Read every value below as a machine-learned estimate of what the stated method would give, not as a calculation or measurement. Some random noise has been added.

Applied to interstitial lithium at an interface site in the Ti3Sb/Si(100) stack (remark: an idealized interface), ML-predicted DFT (r2SCAN) gives the segregation energy per dopant atom as -0.8 eV.
What does ML-predicted DFT (r2SCAN) give for the best-site segregation energy (interface minus semiconductor interior) of a single hafnium interstitial placed at the V2C (relaxed from COD 1533881)-on-Si(100) interface (remark: an idealized interface)? -3.1 eV.
In the case of the Co(0001)/TiC(110) stack with an amount of manganese equivalent to 0.60 ML between the layers (remark: not checked against measurements), the relaxed work of separation from ML-predicted DFT (r2SCAN) is 4.9 J m-2.
Based on ML-predicted hybrid DFT (HSE06), the sequential binding energy (energy with which the preformed neutral cluster holds one further neutral interstitial) for a complex of one vacancy and three Zn on adjoining lattice sites in Ge with a single nickel interstitial attached is estimated at about 1.8 eV.
Evaluating the work of separation for Pd(111)/WC-terminated W2C(110) with 6.7e14 atoms/cm² of sulfur between film and substrate (remark: this method has passed no lab check, and failed one on pairs that react) with ML-predicted r2SCAN+rVV10 gives 1.98 J m-2.
With ML-predicted DFT (r2SCAN), the segregation energy (dopant energy at the best interface site minus that inside the semiconductor) for the manganese interstitial at the Ge(100) face beneath a layer of GdSi (remark: an idealized interface) is -3.81 eV.
In this work, the pair binding energy (neutral defects, energy cost of separating the pair) for the chlorine–titanium complex (Cl(O)–Tiᵢ) in cubic indium oxide at the ML-predicted hybrid DFT (HSE06) level is -0.5 eV.
In this work, the pairing energy (neutral defects, positive = bound) for Y<sub>Si</sub>-Co<sub>i</sub> in silicon-I at the ML-predicted hybrid DFT (HSE06) level is 1.5 eV.
